In K3Ta2SbSe11 the ML-estimated fundamental gap is 1.58 electron volts at room temperature.

In Rb2ZrCl4I2 the ML-estimated fundamental gap is 2.45 electron volts at room temperature.

In Sr7Cd3Mo2As6O29 the ML-estimated fundamental gap is 3.07 electron volts at room temperature.

In MnAs0.04P0.96S3 the ML-estimated fundamental gap is 3.42 electron volts at room temperature.

In Ga0.95In0.05Se the ML-estimated fundamental gap is 2.09 electron volts at room temperature.

In In2S1.2Se1.8 the ML-estimated fundamental gap is 2.23 electron volts at room temperature.

In CoSeF6 the ML-estimated fundamental gap is 6.19 electron volts at room temperature.

In Ca5Ge2SeO12 the ML-estimated fundamental gap is 4.73 electron volts at room temperature.